Compound & Symmetry & System & Method & Remark & Result \\
\hline
tetragonal Ta$_{3}$Be$_{2}$V$_{4}$Ni$_{15}$ intermetallic & P4/mmm, no. 123 & - & ML-r²SCAN & - & g(E$_{F}$) 0.601 per eV per atom \\
La$_{2}$O$_{2}$S(0001)/WSe$_{2}$(0001) & - & - & ML-r2SCAN+rVV10 & - & potential step due to the interface dipole -0.08 eV \\
monoclinic VMn$_{3}$Ba$_{3}$AsO$_{14}$ & P2$_{1}$/c, no. 14 & at 300 K & ML-r²SCAN & - & 90% quantile of the κ$_{L}$-weighted phonon frequency distribution 254 cm-1 \\
rhombohedral sodium lanthanum oxide (NaLaO$_{2}$) & R$\bar{3}$m, no. 166 & at 300 K & ML-r²SCAN & - & median phonon mean free path for heat conduction 13.0 nm \\
monoclinic yttrium copper sulfide (Y$_{2}$CuS$_{4}$) & P2$_{1}$/m, no. 11 & - & ML-r²SCAN & - & ρ × λ (best axis) 18.5 ×10⁻¹⁶ Ω m² \\
rhombohedral ytterbium indium arsenide (YbIn$_{4}$As$_{3}$) & R$\bar{3}$m, no. 166 & - & ML-r2SCAN+rVV10 & - & D(E$_{F}$) 0.237 per eV per atom \\
Ba7SrIn8O20 & C2/m & Br on O's site & ML-r2SCAN with HSE06 band edges & further charges may be stable & donor ionization energy (+/0) 0.01 eV \\
ZrMo$_{2}$ on top of Si(100), with interfacial Ag & - & - & ML-r2SCAN with HSE06 band edges & this method failed a lab check & p-type Schottky barrier height 0.79 eV \\